GeO -> ML-estimated elastic modulus E: 75 GPa